Machine-learning estimates, not calculations

estimated r2SCAN+rVV10 predicts that Pnma Cr3C(001) on I4/mmm Mn2Au(001) has a work per unit area to separate the interface into two free surfaces of 4.68 J/m². estimated r2SCAN+rVV10 predicts that Fm-3m TaN(100) on F-43m YPtSb(100) (remark: this method failed a lab check: work of separation) has a work per unit area to separate the interface into two free surfaces of 1.34 J/m². estimated r2SCAN+rVV10 gives R-3m CdCN2(01-12) on top of Cmcm AgCuS(010) a work per unit area to separate the interface into two free surfaces of 0.41 J/m². estimated r2SCAN+rVV10 gives Fm-3m Au(111) on top of P4_2/mnm V8N(100) a work per unit area to separate the interface into two free surfaces of 4.2 J/m². estimated r2SCAN+rVV10 gives Ba(110) on top of Ta-terminated TaN(10−11) (tungsten carbide type) (remark: this method has passed no lab check, and failed one on pairs that react) a reversible work per unit area to separate the interface into two free surfaces of 1.97 J/m². estimated r2SCAN+rVV10 gives P4/mmm TiAl(101) on top of Fd-3m Si(110) (remark: this method failed a lab check: work of separation) a work per unit area to separate the interface into two free surfaces of 2.97 J/m². estimated r2SCAN+rVV10 gives R-3c LaAlO3(11-20) on top of C2/m Zn2V2O7(021) a work per unit area to separate the interface into two free surfaces of 1.5 J/m². estimated r2SCAN+rVV10 predicts that R-3m RbNdO2(10-14) on top of P2_1/c La2SiO5(100) has a work per unit area to separate the interface into two free surfaces of 1.17 J/m². estimated r2SCAN+rVV10 gives I-42m Cu2CdSnTe4(001) on top of P6_3/mmc BaAgP(10-10) a work per unit area to separate the interface into two free surfaces of 0.83 J/m². estimated r2SCAN+rVV10 gives Pnnm Pd2B(110) on top of P-3m1 Ge2As2Te5(0001) (remark: this method failed a lab check: work of separation) a work per unit area to separate the interface into two free surfaces of 1.2 J/m². estimated r2SCAN+rVV10 gives P6_3/mmc YCuO2(10-10) on top of Fm-3m PrN(100) a work per unit area to separate the interface into two free surfaces of 1.09 J/m². estimated r2SCAN+rVV10 predicts that C2/m Hf2Te(100) on Pnma GeS(001) (remark: this method failed a lab check: work of separation) has a work per unit area to separate the interface into two free surfaces of 1.21 J/m². estimated r2SCAN+rVV10 gives P4_2/mnm IrO2(100) on top of R-3m KErS2(0001) (remark: this method failed a lab check: work of separation) a work per unit area to separate the interface into two free surfaces of 0.63 J/m². estimated r2SCAN+rVV10 predicts that P21/c Co2Al9(001) on P-3m1 PtS2(0001) (remark: this method failed a lab check: work of separation) has a work per unit area to separate the interface into two free surfaces of 1.23 J/m². estimated r2SCAN+rVV10 predicts that Pm-3m LaCd(100) on Pm-3m PrHg(111) has a work per unit area to separate the interface into two free surfaces of 1.87 J/m². estimated r2SCAN+rVV10 predicts that P6/mmm YCu5(11-21) on top of P4_2/mnm IrO2(100) has a work per unit area to separate the interface into two free surfaces of 3.52 J/m².